amorphous Ga10Te90
functional: an ML model of a learned potential
mass density: 5.68 g/cc

Cs2NaFeI6 (I-4)
functional: ML-r2SCAN, quasi-harmonic to first order
αV/3 at 300 K (r2SCAN): 33.0 10⁻⁶/K